Surrogate-model predictions

{"compound": "hexagonal Pd2Si(11-21) covered by B2 TiTc(110)", "method": "estimated r²SCAN+rVV10", "work per unit area to separate the interface into two free surfaces [J m-2]": 4.1}
{"compound": "half-Heusler TaRuSb(110) covered by rhombohedral NdAlO3(10-14)", "method": "estimated r²SCAN+rVV10", "work per unit area to separate the interface into two free surfaces [J m-2]": 1.7}
{"compound": "trigonal SiO2(10-11) covered by hexagonal Ru(10-10)", "method": "estimated r²SCAN+rVV10", "remark": "this method failed a lab check: work of separation", "work per unit area to separate the interface into two free surfaces [J m-2]": 2.3}
{"compound": "cubic HoTl(110) covered by CsCl-type NdHg(111)", "method": "estimated r²SCAN+rVV10", "work per unit area to separate the interface into two free surfaces [J m-2]": 1.9}
{"compound": "Pm-3m Ni3Si(100) on Fm-3m MgO(100)", "method": "estimated r²SCAN+rVV10", "remark": "this method failed a lab check: work of separation", "work per unit area to separate the interface into two free surfaces [J m-2]": 1.1}
{"compound": "trigonal SrGeTeO6(11-22) covered by orthorhombic RuGa2(010)", "method": "estimated r²SCAN+rVV10", "work per unit area to separate the interface into two free surfaces [J m-2]": 1.5}
{"compound": "orthorhombic Ni2Ge(101) covered by orthorhombic W2C(010)", "method": "estimated r²SCAN+rVV10", "work per unit area to separate the interface into two free surfaces [J m-2]": 4.2}
{"compound": "P63/mmc Ti(10-11) on Fm-3m ScS(100)", "method": "estimated r²SCAN+rVV10", "work per unit area to separate the interface into two free surfaces [J m-2]": 2.1}